Neural-network predictions (not simulated directly):

1. Pt₅SrSi₂ (Immm, #71): ML-r²SCAN incompressibility 167 GPa